Ba$_{2}$GaNbO$_{6}$ (P6$_{3}$/mmc, #194) / ML-r2SCAN meta-GGA / mean electron effective mass: 1.46 electron masses
CuNb$_{2}$O$_{6}$ (Pmmm, #47), at T = 300 K / ML-r2SCAN meta-GGA / isotopically pure lattice thermal conductivity: 7.6 W/(m K)
AuLi$_{3}$S$_{2}$ (Ibam, #72), temperature: 300 / ML-r2SCAN meta-GGA / mean lattice thermal conductivity with one isotope of each element at 300 K by the Boltzmann equation in r2SCAN: 3.08 W/(m K)
CaMgNi$_{2}$O$_{4}$ (Pm, #6) / ML-r2SCAN meta-GGA / shear modulus: 91 GPa